Machine-learning estimates, not calculations

ML-r2SCAN+rVV10 run on Pnma Co2Si(001) on R-3c InF3(11-20) (remark: this method failed a lab check: work of separation) finished: work of separation = 1.4 J/m²